Neural-network predictions for possibly hypothetical materials (not first-principles results):

Formula  Symmetry  Case  Theory  Remark  Result
CaO (burnt lime)  Fm-3m  Li(Ca)  ML-r2SCAN with HSE06 band edges  further charges may be stable  transition level above valence band (0/-1) 0.83 eV
Li2NpMo2O10  P-1  -  ML-DFT-r2SCAN  -  mean electron mass 12.5 m_e
yttrium aluminum nitride (YAlN2)  Pmc2_1  O(N)  ML-r2SCAN with HSE06 band edges  further charges may be stable  transition level above valence band (+1/0) 2.86 eV
Zn(OH)Cl  Pbca  -  ML-r2SCAN+rVV10  -  shear modulus 16.8 GPa
Zr2GaNiSbRu  P-1  -  ML-DFT-HSE06  -  estimated band gap 0.00 eV
amorphous SiO2/HfO2 with a mixed-oxide dipole layer (50% Lu, 50% Sr)  -  -  ML-DFT-r2SCAN  a learned potential made the glass; this method failed a lab check; the HfO2 is largely crystalline  threshold shift -0.751 V
Ca0.8Ge0.2O1.2/4H-SiC  -  -  ML-r2SCAN with hybrid band edges  a learned potential made the glass; this method failed a lab check  electron barrier -0.40 eV
double-layer LaAgP2Se6  -  -  ML-r2SCAN+rVV10  this method failed a lab check  work of separation 0.261 J/m²
lithium indium tin chloride (LiInSnCl6)  P-31c  -  ML-DFT-r2SCAN  -  mean electron mass 0.68 m_e
K2SrNi(NO2)6  Fm-3  -  ML-r2SCAN+U and HSE06  -  electronic permittivity 2.53
Hf(0001)–Mg-ended KMgF3(001) (cubic perovskite structure) interface  -  -  ML-r2SCAN+rVV10 with HSE06 band edges  -  electron barrier 3.30 eV
YS/Si(111) Schottky junction, with interfacial Se  -  -  ML-DFT-r2SCAN  -  interface energy 0.07 J/m²
InLa3Ga2Si2Te2  R-3m  (0001) surface plane  ML-r2SCAN+rVV10  -  surface energy 0.49 J/m2
Sc2TaC3  C2/m  -  ML-DFT-r2SCAN  -  energy of formation -0.69 eV/atom
La-Rh-Ga compound La2RhGa5  Cmcm  -  ML-DFT-r2SCAN  -  bulk modulus 82 GPa
Ca2La4Ge3O2  I4/mmm  -  ML-DFT-r2SCAN  -  energy of formation -1.72 eV/atom
double-layer Sr2N  -  -  ML-r2SCAN+rVV10  this method failed a lab check  work of separation 0.469 J/m²
Ba-Ni-Ir-Ga compound BaNiIrGa  R3m  -  ML-DFT-r2SCAN  -  shear modulus 28.2 GPa
SrMgSe2  R-3m  -  ML-r2SCAN+rVV10  -  mean electron mass 0.41 m_e
La2BiO2(101)/Cs2GeF6(111) Schottky contact, lattice match 3  -  -  ML-r2SCAN+rVV10 with HSE06 band edges  this method failed a lab check  electron barrier 0.84 eV
MgMnO2  Pmmn  -  ML-r2SCAN+U  -  hole mass 2.96 m_e
amorphous Ge27P73  -  -  ML-r2SCAN with HSE06's shift  a learned potential made the glass; this method failed a lab check  estimated Tauc gap 1.27 eV
Hf  Pm-3n  dilute La solute  ML-DFT-r2SCAN  -  heat of solution from its element 1.11 eV
VPd3/BeTe(001) Schottky junction  -  -  ML-DFT-r2SCAN  -  interface energy 0.63 J/m²